ML estimates for real and hypothetical materials (not calculations).

Calculations on K2SrNb6F18 in R-3 with ML-DFT (r2SCAN) yield a CBM effective mass of 32 mₑ.

Calculations on the Pb(001)/diamond-structured C(110) interface with ML-r2SCAN+rVV10 with HSE06 band edges yield a ΦBn of 4.1 eV.

With ML-DFT (r2SCAN), we obtain for GeIn in Pm-3m a ρ(300 K) of 16 μΩ-cm.

Calculations on the CaBiCoO5 (011) surface in P21/c with ML-DFT (r2SCAN) yield an ionisation energy of 5.8 eV.

With ML-r2SCAN, quasi-harmonic to first order, we obtain for Mn6Zn2C in Fm-3m a mean linear thermal expansion coefficient at 300 K from r2SCAN of 13 10⁻⁶/K.

Calculations on an Y5Ge3/Si(001) Schottky contact, with Li segregation with ML-DFT (r2SCAN) yield an interfacial energy σ of 0.1 J m-2.

Calculations on a (100)-oriented surface of KB3O5 (potassium triborate) in Pna21 with ML-DFT (r2SCAN) yield an ionisation energy of 6.0 eV.

With ML-r2SCAN+rVV10, we obtain for glassy (SnO2)0.592(Ta2O5)0.183(SrO)0.225 (remark: a learned potential made the glass) a mass density (ρ) of 6.7 g/cm^3.

With ML-hybrid DFT (HSE06), we obtain for BaBi2Hg2O4Te2 in I4/mmm an estimated band gap Eg of 0.4 eV.

Calculations on the (10-14) surface of Al8SbP7 in R3 with ML-DFT (r2SCAN) yield a surface energy σ of 1.0 J m-2.

Calculations on MgNiIn4 in P4/mmm with ML-r2SCAN+rVV10 yield a bare plasma frequency ωpl of 6.5 eV.

Calculations on glassy Mo51Al3B46 (at.%) with ML-DFT (r2SCAN) (remark: a learned potential made the glass) yield an energy of formation from the elements of -0.1 eV atom⁻¹.